{"compound": "Mg/ZnO (10-10) interface", "method": "ML-r²SCAN with HSE06 band edges", "remark": "this method failed a lab check", "φBn [eV]": -0.22}
{"compound": "amorphous Sb44Bi44Pb12 oxide", "method": "ML-r²SCAN with HSE06's shift", "remark": "a learned potential made the glass; this method failed a lab check", "estimated Tauc bandgap Eg [eV]": 3.40}
{"compound": "zircon-type erbium phosphate", "system": "(100)-oriented surface, from the bulk band edges", "method": "ML-HSE", "remark": "4f levels left out", "E_vac − E_VBM [eV]": 9.03}
{"compound": "Ba2V6Bi", "space_group": "P-3m1", "method": "ML-r²SCAN", "shear modulus [GPa]": 21.1}
{"compound": "CrCaC2O7", "space_group": "C2/c, #15", "method": "ML-PBEsol+U", "εs": 8.3}
{"compound": "amorphous Zn50Ge35Fe15 oxide", "method": "ML-r²SCAN", "remark": "a learned potential made the glass", "static k value": 11.3}
{"compound": "Sn2In6Te3Se4O6", "space_group": "C2/c, #15", "method": "ML-r²SCAN+rVV10", "shear modulus [GPa]": 20.0}
{"compound": "TiIn2Ge", "space_group": "Pmmn", "system": "(001) surface", "method": "ML-r²SCAN", "electron work function [eV]": 4.12}